Rough figures, taken from calculations and perturbed at random

The beryllium–sulfur complex (Be_B–S_N) in BN (F-43m) was studied in approximate HSE, where its association energy (energy released on pairing) for Be_B^{-} + S_N^{+} → (Be_B-S_N)^{0} equals 1.17 eV.